All values below are estimates from a machine-learned model of what the named method would give, not calculations or measurements. Some random noise has been added.

ML-r2SCAN+rVV10 puts the work of separation (relaxed, with the impurity staying on whichever surface gives the lower energy) for Sb(0001) on C54-structured TiSi2(111) with H at a coverage of 3/4 ML where the two meet (remark: this method has passed no lab check, and failed one on pairs that react) at about 0.7 J m⁻².
For a system consisting of Ag(111) in contact with Ta-terminated ε-TaN-structured TaN(0001) across an interface containing H at a coverage of 0.15 ML (remark: this method has passed no lab check, and failed one on pairs that react), the ML-r2SCAN+rVV10 work of separation after relaxation is about 3.05 J m⁻².
Entry for Sn(100) bonded to AlF3(11-20) with Cl at 7.7 atoms per nm² in between (remark: not checked against measurements): ML-r2SCAN meta-GGA relaxed work of separation (cost per unit area of detaching the film, with the impurity on the more favourable face) = about 0.2 J m⁻².
[ML-r2SCAN+rVV10] The relaxed adhesion energy (work per area to split the interface, minimized over which surface keeps the impurity) for the W(110)/B-terminated HfB2(0001) boundary decorated with 12.9 atoms of O per square nanometre (remark: this method has passed no lab check, and failed one on pairs that react) is about 0.9 J m⁻².
Next is In(101) on La-terminated La2SiO5(010) with O impurities at 1.1e15 cm⁻² trapped beneath the film (remark: this method failed a lab check: a work of adhesion's change between two substrates), where ML-r2SCAN+rVV10 puts the work of separation (relaxed separated slabs minus the joined interface, per unit area, with the impurity on its preferred side) at about 0.2 J m⁻².
The relaxed work of adhesion obtained with ML-r2SCAN meta-GGA for an interface holding C impurities at 8.2e14 cm⁻² between Au(111) and VC(001) (remark: not checked against measurements) is 0.1 J m⁻².
For an overlayer of NiAl(110) on TiC(110) with 3.8e14 O atoms per square centimetre at the buried interface (remark: this method has passed no lab check, and failed one on pairs that react), we find the ML-r2SCAN+rVV10 relaxed adhesion energy (work per area to split the interface, minimized over which surface keeps the impurity) to be 3.55 J m⁻².
According to ML-r2SCAN+rVV10, the relaxed interfacial work of separation for Ca(111) on TiN(110) with 3.0e14 B atoms per square centimetre trapped beneath the film (remark: this method has passed no lab check, and failed one on pairs that react) equals 2.28 J m⁻².
In ML-r2SCAN meta-GGA, the impurity-modified work of separation associated with a film of Pd(001) on NbN(001) with 8.3 atoms/nm² of C at the interface (remark: not checked against measurements) is about 1.07 J m⁻².
The film-substrate work of separation (including relaxation, with the impurity remaining on the surface where it is more stable) for the Au(111)/LaGaO3(010) junction incorporating a sheet density of 1.2e15 S atoms per cm² (remark: this method failed a lab check: a work of adhesion's change between two substrates), according to ML-r2SCAN+rVV10, is 0.5 J m⁻².
According to ML-r2SCAN meta-GGA, the relaxed separation work (lower of the values for leaving the impurity on the film or on the substrate) for Sn(100) on B-terminated ScB2(11-21) with O impurities at 8.6e14 cm⁻² between them (remark: not checked against measurements) equals about 0.6 J m⁻².
